Estimated by a model fitted to DFT

Calculations on titanium(0001)/rock salt-structured hafnium nitride (110) with ML-estimated r²SCAN+rVV10 (remark: this method has passed no lab check, and failed one on pairs that react) yield a W_sep of 4.56 J m⁻². With ML-estimated r²SCAN+rVV10, we obtain for the scandium monogermanide (010) [Cmcm]/CuAu(110) [P4/mmm] interface a W_sep of 2.36 J m⁻². Calculations on the PrMg2(110) [Fd-3m]/magnesium phosphide (110) [Ia-3] interface with ML-estimated r²SCAN+rVV10 (remark: this method failed a lab check: work of separation) yield a W_sep of 1.72 J m⁻². Calculations on the thorium monophosphide (100) [Fm-3m]/indium monoselenide (0001) [P63/mmc] interface with ML-estimated r²SCAN+rVV10 (remark: this method failed a lab check: work of separation) yield a W_sep of 0.62 J m⁻². With ML-estimated r²SCAN+rVV10, we obtain for the gold(100) [Fm-3m]/rhodium silicide (100) [P213] interface a W_sep of 2.5 J m⁻². With ML-estimated r²SCAN+rVV10, we obtain for the cobalt(111) [Fm-3m]/SrAgP(10-12) [P63/mmc] interface (remark: this method failed a lab check: work of separation) a W_sep of 2.12 J m⁻². Calculations on P63/mmc Ti2AlN(0001) on Pm-3m TmMg(100) with ML-estimated r²SCAN+rVV10 yield a W_sep of 3.07 J m⁻². Calculations on the zirconia(100) [Pca21]/gadolinium orthogallate (100) [Pnma] interface with ML-estimated r²SCAN+rVV10 yield a W_sep of 2.2 J m⁻². Calculations on Pm-3m HfRu(100) on Imm2 Cu2SnTe3(010) with ML-estimated r²SCAN+rVV10 yield a W_sep of 2.68 J m⁻². With ML-estimated r²SCAN+rVV10, we obtain for the platinum(111) [Fm-3m]/nickel disilicide (110) [Fm-3m] interface a W_sep of 3.87 J m⁻². Calculations on Al3Sc(111)/ZrO2-terminated cubic perovskite-structured barium zirconate (001) with ML-estimated r²SCAN+rVV10 (remark: this method failed a lab check: a work of adhesion's change between two substrates) yield a W_sep of 1.13 J m⁻². Calculations on the YIr2(111) [Fd-3m]/tungsten(110) [Im-3m] interface with ML-estimated r²SCAN+rVV10 yield a W_sep of 4.38 J m⁻². Calculations on the tungsten disilicide (001) [I4/mmm]/ZrNi3(10-11) [P63/mmc] interface with ML-estimated r²SCAN+rVV10 yield a W_sep of 5.15 J m⁻². Calculations on lanthanum(111)/antifluorite-structured sodium oxide (111) with ML-estimated r²SCAN+rVV10 (remark: this method failed a lab check: a work of adhesion's change between two substrates) yield a W_sep of 0.85 J m⁻². Calculations on the carbon(111) [Fd-3m]/SrMg2As2(0001) [P-3m1] interface with ML-estimated r²SCAN+rVV10 yield a W_sep of 1.94 J m⁻². With ML-estimated r²SCAN+rVV10, we obtain for the Pm(0001) [P63/mmc]/BaMoO3(111) [Pm-3m] interface a W_sep of 3.05 J m⁻².